A fitted model's guesses for possibly hypothetical materials:

Gd3MnI3 (P21/m, #11), (001) facet by ML-r2SCAN+rVV10 -> surface energy per unit area 0.2 J/m2
amorphous (HfO2)0.497(ZrO2)0.282(La2O3)0.13(TiO2)0.09 by ML-r2SCAN+rVV10 (remark: a learned potential made the glass) -> density ρ 7.3 g/cm3
P18H20Cl6N2Ge2 (P42/m, #84) by ML-r2SCAN+rVV10 -> electron band mass 2.2 m0
Cs2Li3SnSbAs2 (Pnma, #62) by ML-r2SCAN+rVV10 -> hole effective mass 0.7 m0
Si2CO6 (P42/mnm, #136), (100) facet by ML-r2SCAN+rVV10 -> surface energy per unit area 0.8 J/m2
Cu5Br (P-3m1), (0001) surface by ML-DFT (r2SCAN) -> r2SCAN-calculated adsorption energy E_ads for COOH -0.1 eV
InTaO4 (indium tantalate) (P2/c, #13), (001) facet, from the bulk band edges by ML-hybrid DFT (HSE06) -> VBM depth below vacuum 8.3 eV
As4Ga2S9 (C2/c, #15), neutral missing S atom, S-rich by ML-r2SCAN+rVV10 -> energy of formation 1.1 eV
SrLaMgSbO6 (Pc, #7) by ML-DFT (r2SCAN) (remark: without LO-TO splitting) -> ω_max(Γ) 715 1/cm
BaBiTe (F-43m) by ML-DFT (r2SCAN) -> bulk modulus B 30 GPa
Mo3CoP4 (Pm), (100) surface by ML-RPBE -> RPBE-calculated nitrogen adsorption energy ΔE_N* -0.2 eV
Ba3PbUS6 (P63/mmc) by ML-r2SCAN+rVV10 -> average LTC at room temperature excluding isotope scattering, from r2SCAN Boltzmann transport calculations 1.2 W m-1 K-1
Sc5Co (C2/m, #12), (110) facet by ML-RPBE -> RPBE-calculated hydrogen adsorption energy ΔE_H* -0.9 eV
Pnma P2O5(100) on F-43m GaAs(111)B by ML-r2SCAN+rVV10 with HSE06 band edges -> VBO (P2O5 − GaAs) -6.5 eV
YGaO3 (R-3c, #167), interstitial Y diffusion, ion charge: 3, path: the easiest by ML-r2SCAN on a learned potential's paths -> migration energy ΔEm 1.1 eV
I-42m Ag2BaGeS4(001)/Fm-3m CsF(100) heterojunction by ML-r2SCAN+rVV10 with HSE06 band edges -> VBO (Ag2BaGeS4 − CsF) 2.5 eV
SrSnO3/Sr0.5Pb0.5Zr0.25Sn0.75O3 on SrZrO3(001) by an ML model of a dielectric-dependent hybrid+SOC (remark: this method failed a lab check) -> VBO (SrSnO3 − Sr0.5Pb0.5Zr0.25Sn0.75O3) -1.0 eV
MgSiSbP (I212121, #24), native Mg interstitial by ML-r2SCAN+rVV10 with HSE06 band edges (remark: further charges may be stable) -> trap level Et − Ev (+1/0) 1.3 eV
Al4O (C2/c, #15) by ML-DFT (r2SCAN) -> ΔHf -0.9 eV/atom
VB(111)/Hf(0001) interface by ML-r2SCAN+rVV10 (remark: this method failed a lab check) -> W_sep 4.7 J/m2
Tb3PuGa3 (C2, #5) by ML-DFT (r2SCAN) -> ΔHf -0.6 eV/atom
Sc4SnO7 (Pmn21), Sb on Sn's site by ML-r2SCAN with HSE06 band edges (remark: further charges may be stable) -> trap level Et − Ev (+1/0) 2.5 eV
Te3H10C3O2 (I-4m2, #119) by ML-r2SCAN+rVV10 -> ΔHf -0.2 eV/atom
P6/mmm TaB2(0001)/Fm-3m PbS(100) stack by ML-r2SCAN+rVV10 with HSE06 band edges (remark: this method failed a lab check) -> Schottky barrier Φn 0.0 eV
Ti4V2Ni5B5 (P63/mmc), (0001) surface by ML-DFT (r2SCAN) -> surface energy per unit area 2.5 J/m2
AlCo2Ir3 (Cmmm, #65) by ML-DFT (r2SCAN) -> bulk modulus B 253 GPa
TlCuZrSe3 (Cmcm, #63), temperature: 300 by ML-r2SCAN+rVV10 -> average LTC at room temperature excluding isotope scattering, from r2SCAN Boltzmann transport calculations 1.2 W m-1 K-1
NiHfO3 (Pnma, #62), O vacancy diffusion, ion charge: -2, path: the easiest by ML-HSE06 on a learned potential's paths -> migration energy ΔEm 0.6 eV
amorphous As10Ga15Ge7Te68 by ML-r2SCAN+rVV10 (remark: a learned potential made the glass) -> formation energy -0.1 eV/atom
ScB12 contact to β-Ga2O3(001) by ML-DFT (r2SCAN) -> γ_int 0.1 J/m2
LaAg3F12 (R-3c, #167) by ML-DFT (r2SCAN) -> bulk modulus B 30 GPa
Li2MgZrO4 (I-4m2) by ML-r2SCAN+U -> hole effective mass 1.8 m0